Machine-learning estimates, not calculations

At the ML-predicted r2SCAN+rVV10 level, CuSe₂(010) [Pnnm]/TiSi₂(010) [Cmcm] shows a work of separation (WoS) of 1.77 J/m2.